{"formula": "RbScMo2O8", "sg": "P-1", "xc": "ML-r²SCAN", "refractive index n": 1.78}
{"formula": "PdTe(101̄0) (P6₃/mmc) grown on Bi₂GeTe₄(0001) (R3̄m)", "xc": "ML-r2SCAN+rVV10", "closest atomic contact across the interface [Å]": 3.32}
{"formula": "Pd₆Bi₅Ag₉Se₆S₁₀O₄", "sg": "No. 6", "xc": "ML-r2SCAN+rVV10", "ε2 at 0.5 eV excluding the intraband (Drude) term": 15.6}
{"formula": "GaMnAsS", "sg": "No. 160", "case": "point defect As_S, under the most favorable growth conditions for the defect", "xc": "ML-r2SCAN+rVV10 with HSE06 band edges", "remark": "further charges may be stable", "formation energy (charge 0, Fermi level at VBM) [eV]": 0.92}
{"formula": "Na2AuSe2", "sg": "P21/m", "xc": "ML-r2SCAN+rVV10", "C44 [GPa]": 13.1}
{"formula": "SnCr7", "sg": "P4/mmm", "xc": "ML-r²SCAN", "ρλ along the worst axis [×10⁻¹⁶ Ω m²]": 50}
{"formula": "AlGa₃Se₄", "sg": "No. 186", "xc": "ML-r2SCAN+rVV10 and r2SCAN", "highest longitudinal piezoelectric coefficient g [mV m/N]": 12}
{"formula": "Ir₇Si₄", "sg": "No. 166", "xc": "ML-r²SCAN", "magnitude of the spin polarization at the Fermi level [%]": 3.6}
{"formula": "C₂H₆N₄O₄PRb", "sg": "No. 43", "xc": "ML-r2SCAN+rVV10 shifted to the HSE06 gap", "zero-frequency electronic refractive index": 1.62}
{"formula": "Li2SeI6", "sg": "R-3", "xc": "ML-r²SCAN", "band gap Eg neglecting spin-orbit coupling (r2SCAN) [eV]": 1.91}
{"formula": "Sn₃Rh₂Ca₂", "sg": "No. 12", "xc": "ML-r²SCAN", "free-carrier plasma energy without interband screening [eV]": 4.02}
{"formula": "CeLa₃S₄Cl₄", "sg": "No. 25", "xc": "ML-r2SCAN+U shifted to the HSE06 gap", "direct-transition absorption onset at α = 10 × 10⁴ cm⁻¹ [eV]": 5.76}